Surrogate-model predictions

C (Fd3̄m), Mn interstitial paired with O on a lattice site / ML-estimated HSE06 (remark: shallow levels aren't counted) / (+/0) defect level above the top of the valence band 2.94 eV
α-quartz GeO₂, N interstitial paired with a Ti dopant on a Ge site / ML-estimated HSE06 / complex binding energy (Ti_{Ge}× + Nᵢ• -> (Ti_{Ge}-Nᵢ)•, energy cost of separating the pair) 0.43 eV
alpha-quartz SiO2 (P3221), B on Si's site next to interstitial O / ML-estimated HSE06 / complex binding energy (neutral defects, energy cost of separating the pair) 1.99 eV
GaInO₄Zn (P2/m), Pt diffusing interstitially, ordered crystalline, charge state +4 / ML-predicted HSE06 / migration barrier 1.92 eV
Si, Si self-interstitial paired with Pt on a lattice site / surrogate HSE06 / complex binding energy (Pt_{Si}× + Siᵢ•• -> (Pt_{Si}-Siᵢ)••, energy cost of separating the pair) 1.85 eV
InP (F-43m), S migration by the vacancy mechanism, zinc-blende, on P's site, paired with a vacancy of P, charge -2 / surrogate r2SCAN / migration barrier 2.39 eV
beta-N₄Si₃, Ti dopant on a Si site paired with a Ga dopant on a Si site / ML-predicted HSE06 / complex binding energy (Fermi energy at the valence band edge, energy cost of separating the pair) 0.04 eV
bixbyite In₂O₃ (Ia3̄), Y dopant on an In site paired with a Ta dopant on an In site / ML-HSE06 / complex binding energy (neutral defects, energy cost of separating the pair) 0.12 eV
hexagonal La₂O₃ (P3̄m1), Y dopant on a La site paired with a Ba dopant on a La site / estimated HSE06 / complex binding energy (Ba_{La}• + Y_{La}× -> (Ba_{La}-Y_{La})•, energy cost of separating the pair) 0.41 eV
monoclinic O₂Zr, S dopant on an O site paired with a B dopant on a Zr site / estimated HSE06 (remark: shallow levels aren't counted) / (+/-) defect level above the top of the valence band 2.38 eV
α-Al₂O₃, Y dopant on an Al site paired with a Mo dopant on an Al site / ML-estimated HSE06 / complex binding energy (Mo_{Al}•• + Y_{Al}× -> (Mo_{Al}-Y_{Al})••, energy cost of separating the pair) 0.18 eV
β-Ga2O3 (C2/m), Sc on Ga's site next to interstitial Na / ML-estimated HSE06 / complex binding energy (Fermi level at the host's own trapped hole's level, energy cost of separating the pair) 0.07 eV
AlAs (F-43m), Br migration by the interstitial mechanism, zinc-blende, charge +1 / ML-r2SCAN / migration barrier 1.32 eV
3C-SiC (F-43m), N on C's site next to Sc on Si's site / ML-predicted HSE06 / complex binding energy (N_{C}• + Sc_{Si}′ -> (N_{C}-Sc_{Si})×, energy cost of separating the pair) 1.43 eV
monoclinic HfO₂ (P2₁/c), K interstitial paired with a F dopant on an O site / surrogate HSE06 (remark: shallow levels aren't counted) / (2+/0) defect level above the top of the valence band 5.09 eV
zinc-blende GaAs (F-43m), Fe on Ga's site next to Si on As's site / ML-HSE06 (remark: shallow levels aren't counted) / (-/2-) defect level below the bottom of the conduction band 0.28 eV
tetragonal O₃SrTi, Cu interstitial paired with an In dopant on a Sr site / ML-estimated HSE06 / complex binding energy (In_{Sr}• + Cuᵢ• -> (In_{Sr}-Cuᵢ)••, energy cost of separating the pair) 0.24 eV
h-BN, vanadium interstitial paired with a Zn dopant on a B site / ML-predicted HSE06 (remark: shallow levels aren't counted) / (+/0) defect level above the top of the valence band 3.51 eV
zircon (O₄SiZr), Li interstitial paired with a C dopant on a Si site / surrogate HSE06 (remark: shallow levels aren't counted) / (+/-) defect level above the top of the valence band 4.97 eV
zinc blende GeSi, Zr dopant on a Si site paired with a Ba dopant on a Si site, ordered alloy phase / ML-estimated HSE06 (remark: shallow levels aren't counted) / (-/2-) defect level above the top of the valence band 0.87 eV
As₂GaIn (P4̄m2), He diffusing interstitially, ordered zinc-blende, charge state +2 / ML-HSE06 / migration barrier 0.75 eV
TiO2 (P42/mnm), Ta migration by the interstitial mechanism, rutile, charge +5 / surrogate HSE06 / migration barrier 1.4 eV
Ge, Zn on a lattice site paired with Te on a lattice site / estimated HSE06 / complex binding energy (Te_{Ge}•• + Zn_{Ge}′′ -> (Te_{Ge}-Zn_{Ge})×, energy cost of separating the pair) 1.45 eV
fluorite CaF₂, N interstitial paired with an I dopant on a F site / estimated HSE06 / complex binding energy (I_{F}× + Nᵢ′ -> (I_{F}-Nᵢ)′, energy cost of separating the pair) 0.36 eV